Surrogate-model predictions for known or invented materials (not first-principles results)

Q: What does ML-r2SCAN with HSE06 band edges give for V_P in Sn2Cu2Si3P6 (space group I-42m) (remark: further charges may be stable)?
A: The E(+/0) - E_VBM is 0.21 eV.

Q: What does ML-HSE06 give for C10H12N8Se2Zn (space group C2/c)?
A: The estimated bandgap energy is 4.60 eV.

Q: What does ML-r2SCAN+rVV10 give for Tb2Mn2Te12Pb7 (space group Pm)?
A: The compression modulus is 38.6 GPa.

Q: What does ML-r2SCAN+rVV10 give for Fm-3m CaF2(111) on Fm-3m Cu(100), fit 4 (remark: this method failed a lab check)?
A: The interface separation energy is 0.61 J/m².

Q: What does ML-r2SCAN give for Sn2In3PdSr3 (space group P-62m)?
A: The ωp is 3.21 eV.

Q: What does ML-r2SCAN+rVV10 give for the (111) surface plane of Cu9GaAl2Te12 (space group I-42m)?
A: The surface energy σ is 0.57 J/m².

Task: estimate the ML-r2SCAN result for the (100) surface plane of O4In (space group I4/m).
Answer: work function φ 5.72 eV

Q: What does ML-r2SCAN give for a LaTe/F-terminated diamond(001) Schottky contact?
A: The interface energy E_int is -3.27 J/m².

Q: What does ML-r2SCAN+D3 give for amorphous Ge29Si11Ga6Te38S16 (remark: a learned potential made the glass)?
A: The estimated band gap excluding tail states is 1.27 eV.

Task: estimate the ML-RPBE result for the (0001) surface plane of RhFe2Ba2 (space group R-3m).
Answer: Ead of S using RPBE -2.23 eV

Task: estimate the ML-r2SCAN with HSE06 band edges result for a Lu5Si3/Si(111) Schottky contact, with segregated Ba (remark: this method failed a lab check).
Answer: n-type barrier height 0.32 eV

Task: estimate the ML-r2SCAN with HSE06 band edges result for a V2AlC/Ge(001) Schottky contact (remark: this method failed a lab check).
Answer: n-type barrier height 0.52 eV

Task: estimate the ML-r2SCAN+rVV10 result for Cd2ZnNa3Sb2P (space group P-43m).
Answer: compression modulus 42.0 GPa

Q: What does ML-r2SCAN give for SnBe2CuS4 (space group C2/m)?
A: The compression modulus is 65 GPa.

Q: What does ML-r2SCAN+rVV10 give for amorphous 33.1B2O3–38.7SnO2–16.9Al2O3–11.3In2O3 (mol%) (remark: a learned potential made the glass)?
A: The density is 4.39 g cm⁻³.

Q: What does ML-r2SCAN with HSE06 band edges give for a NiP3/AlAs(110) Schottky contact (remark: this method failed a lab check)?
A: The n-type barrier height is 0.82 eV.